Crystal & Symmetry & Functional & Modulus of rigidity (G) [GPa] \\
\hline
tetragonal NbCuZn & No. 99 & ML-r²SCAN & 57 \\
trigonal La$_6$Ge$_3$Ca$_{14}$ & No. 143 & ML-r²SCAN & 14.2 \\
tetragonal LaNiRhGa$_2$ & No. 129 & ML-r²SCAN & 40.0 \\
Ca2Sc5GaN8 & P3m1 & ML-r²SCAN & 111 \\